These calculated values have been blurred a little, so none is exact.

The binding energy E$_b$ (positive if bound) for neutral defects obtained with approximate hybrid DFT (HSE06) for P substituting for Te neighboring a missing Te atom in zinc-blende CdTe (F$\bar{4}$3m, cubic) is 1.13 eV.
Checked the approximate hybrid DFT (HSE06) binding energy E$_b$ (positive if bound) for neutral defects for a vacancy of Sn next to a vacancy of Sn in alpha-SnO (P4/nmm) (remark: the host may rearrange around v_Sn–v_Sn(-2)) and got 0.3 eV.
With exchange and correlation described by approximate hybrid DFT (HSE06), the binding energy E$_b$ (positive if bound) for neutral defects for B substituting for Si neighboring Y substituting for Hf in zircon-type HfSiO$_4$ is about 1.78 eV.
Applied to Al on C's site next to Be on C's site in C (Fd-3m), approximate hybrid DFT (HSE06) gives the binding energy E$_b$ (positive if bound) for neutral defects as 5.5 eV.
The approximate hybrid DFT (HSE06) result for the binding energy E$_b$ (positive if bound) for neutral defects of Mg substituting for In neighboring Zn substituting for In in cubic InP (F$\bar{4}$3m, cubic) is -0.3 eV.
Going by approximate hybrid DFT (HSE06), the binding energy E$_b$ (positive if bound) for neutral defects for In substituting for Ga neighboring In substituting for Ga in zinc-blende GaAs (F$\bar{4}$3m, cubic) should be 0.11 eV.
Checked the approximate hybrid DFT (HSE06) binding energy E$_b$ (positive if bound) for neutral defects for F on O's site next to interstitial H in beta-Ga2O3 (C2/m) and got 0.2 eV.
Based on approximate hybrid DFT (HSE06), the binding energy E$_b$ (positive if bound) for neutral defects for Al substituting for Si neighboring an interstitial H atom in 4H-SiC (P6$_3$mc, hexagonal) is estimated at 3.39 eV.
If you need the binding energy E$_b$ (positive if bound) for neutral defects for Ti substituting for Hf neighboring Y substituting for Hf in monoclinic HfO$_2$, approximate hybrid DFT (HSE06) gives 0.94 eV.
Modelling Zr substituting for Sc neighboring Zr substituting for Sc in C-type Sc$_2$O$_3$ with approximate hybrid DFT (HSE06), one finds that the binding energy E$_b$ (positive if bound) for neutral defects is about 0.96 eV.
Method: approximate hybrid DFT (HSE06); property: binding energy E$_b$ (positive if bound) for neutral defects; structure: B substituting for Al neighboring Y substituting for Al in 2H-AlN; value: 0.8 eV.
